Compound & Space group & System & Method & Heat of solution ΔH$_{sol}$ from the pure element [eV] \\
\hline
Sn & I41/amd & dilute Nb solute & ML-r2SCAN & 1.62 \\
Ag & Fm-3m & dilute Hf solute & ML-r2SCAN & 0.55 \\
Au & - & single phosphorus impurity atom & ML-r2SCAN & 1.44 \\
Al & - & single rhodium impurity atom & ML-r2SCAN & -2.19 \\
Zr & P6$_3$/mmc & single silver impurity atom & ML-r2SCAN & 0.29 \\
Ni & - & single magnesium impurity atom & ML-r2SCAN & -0.01 \\
W & - & single titanium impurity atom & ML-r2SCAN & -0.75 \\
Bi & R$\bar{3}$m & single aluminum impurity atom & ML-r2SCAN+rVV10 & 0.83 \\
Ru & P63/mmc & dilute Cr solute & ML-r2SCAN & 0.19 \\
In & I4/mmm & dilute Si solute & ML-r2SCAN & 1.24 \\
Cu & Fm-3m & dilute Ge solute & ML-r2SCAN & 0.05 \\